# ML estimates for real and hypothetical materials

tetragonal Sc2TiPt4Sn4 [I-42m, No. 121] by ML-r2SCAN → static dielectric constant 22.4
a-Si0.54Al0.24Y0.22OxNy (N/(N+O) = 0.93) by ML-r2SCAN (remark: a learned potential made the glass) → static dielectric constant 12.3